# Machine-learning estimates for possibly hypothetical materials (not calculations)

C₁₆H₁₃N₃ (P1̄) by ML-r2SCAN+rVV10 → mean electron effective mass 5.8 electron masses
Pr₆Zr₃Mn₂CdO₁₈ (P4̄) by ML-r2SCAN+U → mean electron effective mass 0.74 electron masses
SrTe₃W₃O₂₀ (C2) by ML-r2SCAN meta-GGA → mean electron effective mass 1.38 electron masses
KTbTe₄S (R3̄m) by ML-r2SCAN+rVV10 → mean electron effective mass 0.238 electron masses
Ba₂ScNbO₆ (R3̄m) by ML-r2SCAN meta-GGA → mean electron effective mass 0.96 electron masses
C₁₈F₂₀Cu₂I₂N₂O₄S₂ (P1̄) by ML-r2SCAN+rVV10 → mean electron effective mass 16.4 electron masses
ordered Mg₀.₈Hg₀.₂S (P2₁) by ML-r2SCAN, without spin-orbit coupling, over all directions → mean electron effective mass 0.32 electron masses
La(OH)₃ (P6₃/m) by ML-r2SCAN meta-GGA → mean electron effective mass 0.65 electron masses
ZrSi₂S₆ (C2/c) by ML-r2SCAN+rVV10 → mean electron effective mass 1.28 electron masses
Bi₂NiTiSe₆ (R3) by ML-r2SCAN+U → mean electron effective mass 3.1 electron masses
Mg₂PN₃ (Cmce) by ML-r2SCAN meta-GGA → mean electron effective mass 0.49 electron masses
Rb2ZnSnS4 (Fddd) by ML-r2SCAN+rVV10 → mean electron effective mass 0.39 electron masses
Cs₃GaO₃ (C2/m) by ML-r2SCAN meta-GGA → mean electron effective mass 0.40 electron masses
CsAu₂AsS₄ (I222) by ML-r2SCAN+rVV10 → mean electron effective mass 0.67 electron masses
Sn₁₅Os₃O₁₄ (Cm) by ML-r2SCAN meta-GGA → mean electron effective mass 0.98 electron masses
BiSO(PO₄) (P1̄) by ML-r2SCAN+U → mean electron effective mass 1.41 electron masses
K₂Pd₃HfSe₆ (R3̄m) by ML-r2SCAN meta-GGA → mean electron effective mass 0.54 electron masses
C17H16ClCuN3O2 (P21) by ML-r2SCAN+rVV10 → mean electron effective mass 19.5 electron masses
Li₃NbO₂S₂ (Fmm2) by ML-r2SCAN+rVV10 → mean electron effective mass 1.06 electron masses
C₂₀H₁₈S₂ (Cmc2₁) by ML-r2SCAN+rVV10 → mean electron effective mass 3.4 electron masses
Er₂Sn₂O₇ (Fd3̄m) by ML-r2SCAN meta-GGA → mean electron effective mass 0.35 electron masses
TlK(AsO3)2 (R-3) by ML-r2SCAN meta-GGA → mean electron effective mass 0.86 electron masses
BaAl₂Te₄ (Fd3̄m) by ML-r2SCAN+rVV10 → mean electron effective mass 0.32 electron masses
Rb₂K₂PaSe₄ (Ima2) by ML-r2SCAN+rVV10 → mean electron effective mass 8.3 electron masses
CeZr₃Ti₆CrS₂₁ (C2) by ML-r2SCAN meta-GGA → mean electron effective mass 3.2 electron masses
Li2UCl6 (P-31c) by ML-r2SCAN+rVV10 → mean electron effective mass 22.8 electron masses
GaTaO₃ (R3̄) by ML-r2SCAN+rVV10 → mean electron effective mass 1.48 electron masses
GaAs5 (Pbam) by ML-r2SCAN+rVV10 → mean electron effective mass 0.28 electron masses
Sr10I2N5F3 (R3m) by ML-r2SCAN meta-GGA → mean electron effective mass 0.51 electron masses
FrAgThO₃ (Cmcm) by ML-r2SCAN+rVV10 → mean electron effective mass 0.65 electron masses
BaHf₇WN₁₂ (R3) by ML-r2SCAN meta-GGA → mean electron effective mass 1.60 electron masses
Rb₂SnAs₂O₆ (P3̄m1) by ML-r2SCAN+rVV10 → mean electron effective mass 0.57 electron masses